1. amorphous Sc0.8Ta0.2O1.24N0.31 on 4H-SiC: ML-r2SCAN with hybrid band edges (remark: a learned potential made the glass; this method failed a lab check) electron barrier 0.1 eV
2. Hf2Ta2O9 gate dielectric on 4H-SiC: ML-r2SCAN with hybrid band edges (remark: a learned potential made the glass; this method failed a lab check) electron barrier 0.5 eV
3. Si0.6Ti0.4O1.71N0.19 gate dielectric on 1L WSe2: ML-r2SCAN with hybrid band edges (remark: a learned potential made the glass; this method failed a lab check) electron barrier 0.5 eV
4. InScO3 gate dielectric on 4H-SiC: ML-r2SCAN with hybrid band edges (remark: a learned potential made the glass; this method failed a lab check) electron barrier -1.2 eV
5. Zr0.7Ge0.3O1.7 gate dielectric on GaN: ML-r2SCAN with hybrid band edges (remark: a learned potential made the glass; this method failed a lab check) electron barrier 1.5 eV
6. amorphous Ti0.7Si0.3O1.71N0.19 on Si: ML-r2SCAN with hybrid band edges (remark: a learned potential made the glass; this method failed a lab check) electron barrier 0.4 eV
7. Zr0.7La0.3O1.85 gate dielectric on GaN: ML-r2SCAN with hybrid band edges (remark: a learned potential made the glass; this method failed a lab check) electron barrier 1.5 eV
8. amorphous Al0.7Zr0.3O1N0.43 on InAs: ML-r2SCAN with hybrid band edges (remark: a learned potential made the glass; this method failed a lab check) electron barrier 2.9 eV
9. Sm2O3 gate dielectric on 1L WSe2: ML-r2SCAN with hybrid band edges (remark: a learned potential made the glass; this method failed a lab check; 4f levels left out) electron barrier 2.5 eV
10. La0.6Ba0.4O1.3 gate dielectric on Si: ML-r2SCAN with hybrid band edges (remark: a learned potential made the glass; this method failed a lab check) electron barrier 1.2 eV
11. Ta0.9La0.1O2.4 gate dielectric on InGaAs2: ML-r2SCAN with hybrid band edges (remark: a learned potential made the glass; this method failed a lab check) electron barrier 2.1 eV
12. ErTaO4 gate dielectric on GaN: ML-r2SCAN with hybrid band edges (remark: a learned potential made the glass; this method failed a lab check; 4f levels left out) electron barrier 1.6 eV